Properties predicted by machine learning for known or invented materials

When AgTa0.75Nb0.25O3/YScO3 on YScO3(001) is calculated with an ML model of a dielectric-dependent hybrid + spin-orbit coupling (remark: this method failed a lab check), the CBM of YScO3 relative to AgTa0.75Nb0.25O3 is 3.2 eV. We ran ML-r²SCAN on Zr2V4C5 in C2/m, #12 and found that its resistivity ρ at 300 K is 33 μΩ·cm. We ran ML-r²SCAN on a (10-14)-oriented surface of NbTi3 in R-3m, #166 and found that its electron work function is 3.7 eV. We ran ML-r²SCAN on YPON2 in Aem2, #39 and found that its compression modulus is 162 GPa. When a (10-2)-oriented surface of AgVMoTeO8 in P21/c, #14 (from the bulk band edges) is calculated with ML-HSE, the valence band maximum below the vacuum level is 7.8 eV. We ran ML-r²SCAN on a neutral v(O) center in AgSbO3 in R-3c, #167 (in the oxygen-rich limit) and found that its formation enthalpy is 2.7 eV. When a lanthanum(111) coating on dimolybdenum carbide (111) is calculated with ML-r²SCAN+rVV10 (remark: this method failed a lab check), the work of separation is 3.2 J/m2. When Mg7Mn6In2Co5 in P-62m, #189 is calculated with ML-r²SCAN, the compression modulus is 73 GPa. When a (110)-oriented surface of Zr5AuZn4 in P4/mmm, #123 is calculated with ML-GGA-PBEsol, the electron work function is 4.1 eV. When MgLi2HfS4 in C2/c, #15 is calculated with ML-HSEsol, the εs is 24. We ran ML-r²SCAN+rVV10 on TiAl(101) on PbF2(110) (fluorite structure) (remark: this method failed a lab check) and found that its work of separation is 1.5 J/m2. We ran ML-r²SCAN+rVV10 on Cs2LiGaBi2 in Ibam, #72 (remark: without LO-TO splitting) and found that its highest phonon wavenumber at q = 0 (without LO–TO splitting) is 265 cm⁻¹. We ran ML-r²SCAN on a-HfO2–TiO2–Ta2O5–SiO2 (57.8 mol% HfO2, 27.8 mol% TiO2, 7 mol% Ta2O5, 7.5 mol% SiO2) (remark: a learned potential made the glass) and found that its static relative permittivity εr is 19. When a-SiO2/a-HfO2 (oxide layer: 75% Pr + 25% Nd) is calculated with ML-r²SCAN (remark: a learned potential made the glass; this method failed a lab check; the HfO2 is largely crystalline), the ΔVt is -0.61 V. When a v(O) center in Ti3GeO8 in P21/c, #14 is calculated with ML-r²SCAN with HSE06 band edges (remark: further charges may be stable), the charge-state transition level (+/0) referenced to the VBM is 3.5 eV. When a (112)-oriented surface of LaIr3 in I4/mmm, #139 is calculated with ML-r²SCAN, the specific surface energy is 1.7 J/m2. When a (101)-oriented surface of ScAgN in Pnma, #62 is calculated with ML-r²SCAN+rVV10, the electron work function is 3.7 eV. When ML MoSi2N4 on a palladium(111) electrode is calculated with ML-r²SCAN+rVV10, the Wad (unrelaxed) is 0.6 J/m2. When Sr3Mg4ZrIn6O18 in P-1 is calculated with ML-r²SCAN, the εs is 15. We ran ML-r²SCAN on Mg3TeO6 in P21/c, #14 and found that its electron effective mass m* is 0.4 mₑ. We ran ML-r²SCAN on Fe5Pd4Ge in P4/mmm, #123 and found that its intraband plasma frequency is 5.3 eV. We ran ML-r²SCAN+rVV10 with HSE06 band edges on P21/m MoTe2(001) on P-6m2 InSe(0001) (remark: this method failed a lab check) and found that its φBn is 0.2 eV. When a (102)-oriented surface of Cd3BeS4 in I-42m, #121 is calculated with ML-RPBE, the DFT (RPBE) adsorption energy for C* is 4.6 eV. We ran ML-r²SCAN on Na4RhGeO6 in C2, #5 and found that its formation enthalpy is -1.7 eV per atom.